# Surrogate-model predictions (not calculations)

BaMg13 [Fm-3c], (100) surface by ML-RPBE → adsorption energy of H by RPBE -0.2 eV
Mn9Fe2Ni4Sn6Rh15 [Cm], (110) surface by ML-BEEF-vdW, on RPBE's structures → adsorption energy of OOH by BEEF-vdW 3.0 eV
AgBa$_{6}$Pd$_{2}$Pt(0001) surface [P$\bar{6}$, No. 174] by an ML model of the study of adsorption in HSE06 (starting from r2SCAN's structures) → adsorption energy of F by HSE06 -2.7 eV
Sr2Ru2Ge2C [C2/m], (20-3) surface by ML-RPBE → adsorption energy of H by RPBE -0.4 eV
CuAuBe4 [F-43m], (110) surface by ML-BEEF-vdW, on RPBE's structures → adsorption energy of H by BEEF-vdW -0.5 eV
W2C [Pbcn], (121) surface by ML-RPBE → adsorption energy of H by RPBE -0.8 eV
Al$_{4}$PdZn$_{3}$(104) surface [P4/mmm, No. 123] by ML-RPBE → adsorption energy of O by RPBE -1.3 eV
W3SiN6 [Cm], (100) surface by ML-RPBE → adsorption energy of Cl by RPBE -1.2 eV
HfZn$_{3}$(20$\bar{2}$1) surface [P6$_{3}$/mmc, No. 194] by ML-RPBE → adsorption energy of CO by RPBE -1.5 eV
FeNZr$_{2}$(10$\bar{1}$0) surface [P6$_{3}$/mmc, No. 194] by ML-RPBE → adsorption energy of N by RPBE -1.8 eV
Al$_{3}$Ga$_{2}$Ti$_{3}$(100) surface [Pmmm, No. 47] by ML-RPBE → adsorption energy of H by RPBE -0.6 eV
NiSb2O6 [P-3], (01-12) surface by ML-RPBE → adsorption energy of H by RPBE -0.8 eV
O$_{4}$TaY(010) surface [P2/c, No. 13] by an ML model of the study of adsorption in HSE06+D4 (starting from r2SCAN's structures) → adsorption energy of H2O by HSE06+D4 -1.0 eV
AlGaNi$_{2}$(100) surface [Fm$\bar{3}$m, No. 225] by ML-RPBE → adsorption energy of H by RPBE -0.3 eV
NO$_{4}$(111) surface [Fdd2, No. 43] by ML-RPBE → adsorption energy of OH by RPBE 1.4 eV
NdMn6Sn6 [P6/mmm], (11-24) surface by ML-r2SCAN meta-GGA → adsorption energy of H by r2SCAN -0.5 eV
AgRu$_{7}$(111) surface [Fm$\bar{3}$m, No. 225] by ML-r2SCAN meta-GGA → adsorption energy of CH3 by r2SCAN 0.3 eV
AgBi3 [P21/m], (112) surface by ML-RPBE → adsorption energy of N by RPBE 1.7 eV
Ca$_{13}$Rh$_{2}$(010) surface [P$\bar{1}$, No. 2] by ML-r2SCAN meta-GGA → adsorption energy of H by r2SCAN -0.8 eV
Zr4NiP [P4/mcc], (332) surface by ML-RPBE → adsorption energy of CH3 by RPBE -0.1 eV
Sb2S3 [P21/m], (10-1) surface by an ML model of the study of adsorption in HSE06 (starting from r2SCAN+rVV10's structures) → adsorption energy of H by HSE06 0.9 eV
TiRe3N6 [P21], (100) surface by ML-BEEF-vdW, on RPBE's structures → adsorption energy of H by BEEF-vdW -0.7 eV
BiPt$_{5}$Y$_{10}$(100) surface [I422, No. 97] by ML-r2SCAN meta-GGA → adsorption energy of H2O by r2SCAN -1.1 eV
Ca$_{2}$MnO$_{6}$Sn(102) surface [P2$_{1}$/c, No. 14] by an ML model of the study of adsorption in HSE06 (starting from r2SCAN's structures) → adsorption energy of H by HSE06 -2.2 eV